Estimates, from a fitted model

Columns: ML-estimated highest phonon frequency ω_max [cm⁻¹]; ML-estimated enthalpy of formation [eV/atom]
ScNaBr | 243 -1.21
triclinic Mn3As2B4H4O10 (P-1) | 2321 -1.82
Br3O4PPt3 | 1124 -0.83
Ba2Ca2S5PbO20 | 1177 -2.26
Li3EuGe2Se6 | 360 -1.13
InSiO3 | 943 -2.42
Li2Tm2Mn2FeO9 | 721 -2.65
N4Sr4Zr | 619 -1.12
Zn0.99Mn0.01O | 552 -1.82
Mn0.93Fe0.07O | 403 -1.96
AlBiS2O | 633 -1.34
Na8Sn3Cl2O13 | 799 -1.65
Rb2Rh0.02Pt0.98C2 | 1870 -0.10
cubic Rb0.97K0.03 (Im-3m) | 130 -0.01
K2Sc7Ag5O14 | 651 -2.64
Pr3WO7 | 788 -3.29
CsHC2N2 | 3199 -0.11
Bi2Te2.13Se0.87 | 147 -0.20
MnAsSe3 | 292 -0.42
Ni9B3S17 | 705 -0.47
Mg0.25Fe2.75O4 | 670 -1.80
HoNO4 | 1348 -1.78
AgTe2 | 160 -0.05
K2CdCl4 | 248 -1.91
Ge3Rh4 | 295 -0.53
MgMoCo2O6 | 788 -1.97
SC6O6 | 2235 -0.56
Fe3As2N2 | 661 -0.16
Rb3ICl2 | 125 -2.05
TbVS4 | 468 -1.42
YbKO2 | 506 -3.01
Se3OF2 | 725 -0.84